YRh3 (#221) | ML-DFT (r2SCAN) | single-crystal elastic constant C12: 147 GPa
Al2CrIn2CoCl12 (#149) | ML-r²SCAN+U | single-crystal elastic constant C12: 16 GPa
Sr2Mg3Ag2 (#44) | ML-DFT (r2SCAN) | single-crystal elastic constant C12: 28 GPa
Sr4Ca2Cu3Ag3O12 (#38) | ML-DFT (r2SCAN) | single-crystal elastic constant C12: 81 GPa
ScPdPt2W2 (#164) | ML-DFT (r2SCAN) | single-crystal elastic constant C12: 189 GPa
MgOs2InGe (#44) | ML-DFT (r2SCAN) | single-crystal elastic constant C12: 114 GPa
Ni3W2O8(SeO3) (#12) | ML-r²SCAN+U | single-crystal elastic constant C12: 80 GPa
Hf6ReZn5 (#65) | ML-DFT (r2SCAN) | single-crystal elastic constant C12: 62 GPa
ZrVTi (#74) | ML-DFT (r2SCAN) | single-crystal elastic constant C12: 83 GPa
Sr2Zn7 (#166) | ML-DFT (r2SCAN) | single-crystal elastic constant C12: 38 GPa
ZnGeAsSb (#24) | ML-DFT (r2SCAN) | single-crystal elastic constant C12: 42 GPa
BaSc2O2 (I4/mmm) | ML-DFT (r2SCAN) | single-crystal elastic constant C12: 40 GPa
CaAs5 (#11) | ML-DFT (r2SCAN) | single-crystal elastic constant C12: 28 GPa
MgAgAu4Zn2 (#166) | ML-DFT (r2SCAN) | single-crystal elastic constant C12: 105 GPa
Cd4OF6 (#186) | ML-DFT (r2SCAN) | single-crystal elastic constant C12: 98 GPa
TeMn2S4 (Fd-3m) | ML-DFT (r2SCAN) | single-crystal elastic constant C12: 57 GPa
HfNiRuZn (#47) | ML-DFT (r2SCAN) | single-crystal elastic constant C12: 154 GPa
Ni5Ir (#123) | ML-DFT (r2SCAN) | single-crystal elastic constant C12: 129 GPa
RaMn(AsO4)2 (#8) | ML-r²SCAN+U | single-crystal elastic constant C12: 34 GPa
PdBi (#194) | ML-DFT (r2SCAN) | single-crystal elastic constant C12: 91 GPa
ordered Sr2Mg0.5Zn0.5Ir8 (#71) | ML-DFT (r2SCAN) | single-crystal elastic constant C12: 148 GPa
Hf3Mo9N16 (#10) | ML-DFT (r2SCAN) | single-crystal elastic constant C12: 157 GPa
Ge21Pt8 (#87) | ML-DFT (r2SCAN) | single-crystal elastic constant C12: 93 GPa
Zr2NbVSi2 (#115) | ML-DFT (r2SCAN) | single-crystal elastic constant C12: 163 GPa